{"formula": "monoclinic Ba₂ZnSi₂O₇(010) surface", "sg": "#15", "case": "from the bulk band edges", "xc": "ML-DFT-HSE06", "valence band maximum below the vacuum level [eV]": 4.65}
{"formula": "triclinic yttrium ultraphosphate(111) surface", "sg": "#1", "case": "from the bulk band edges", "xc": "ML-DFT-r2SCAN", "valence band maximum below the vacuum level [eV]": 9.06}